Y6Ag5Sn in Immm by ML-DFT-r2SCAN → interband contribution to ε2 at 5 eV 5.67
As1 C2 Ti3 in P-3m1 by ML-DFT-r2SCAN → interband contribution to ε2 at 5 eV 11.3
Ga2 Pd1 Sr1 Ti1 in P4/nmm by ML-DFT-r2SCAN → interband contribution to ε2 at 5 eV 5.78
S3 V13 in Pmmm by ML-DFT-r2SCAN → interband contribution to ε2 at 5 eV 8.7